Estimates for ideal, clean interfaces

When P63/mmc AlTi4N3(0001) on P6222 NbGe2(10-10) is calculated with estimated r²SCAN+rVV10, the ideal work of separation is 3.98 J/m^2. When indium(101) on ditungsten carbide (101) is calculated with estimated r²SCAN+rVV10 (remark: this method has passed no lab check, and failed one on pairs that react), the ideal work of separation is 2.55 J/m^2. We ran estimated r²SCAN+rVV10 on Pm-3m Sc3InN(110) on Im-3m Li(110) and found that its ideal work of separation is 1.58 J/m^2. We ran estimated r²SCAN+rVV10 on Pbcn MgNb2O6(100) on Pna21 CdP2(100) and found that its ideal work of separation is 1.08 J/m^2. We ran estimated r²SCAN+rVV10 on CoSn(10-10) [P6/mmm] on YGe3(001) [Cmcm] and found that its ideal work of separation is 2.35 J/m^2. We ran estimated r²SCAN+rVV10 on tantalum(100) [Im-3m] on lutetium monosulfide (100) [Fm-3m] and found that its ideal work of separation is 2.05 J/m^2. When diniobium carbide (100) [Pnma] on platinum(II) sulfide (101) [P42/mmc] is calculated with estimated r²SCAN+rVV10 (remark: this method failed a lab check: work of separation), the ideal work of separation is 2.87 J/m^2. We ran estimated r²SCAN+rVV10 on P63/mmc MoTe2(0001) on Pnma Bi2S3(100) and found that its ideal work of separation is 0.24 J/m^2. We ran estimated r²SCAN+rVV10 on P42/mnm NiF2(110) on F-43m ZnS(110) and found that its ideal work of separation is 0.37 J/m^2. We ran estimated r²SCAN+rVV10 on Cu3Au(111) on Al-terminated Ta2AlC(0001) (remark: this method has passed no lab check, and failed one on pairs that react) and found that its ideal work of separation is 3.26 J/m^2. We ran estimated r²SCAN+rVV10 on LiGa(111) [Fd-3m] on Mn2Au(103) [I4/mmm] and found that its ideal work of separation is 1.65 J/m^2. We ran estimated r²SCAN+rVV10 on copper germanium telluride (101) [Imm2] on CaPtO3(010) [Cmcm] (remark: this method failed a lab check: work of separation) and found that its ideal work of separation is 1.39 J/m^2.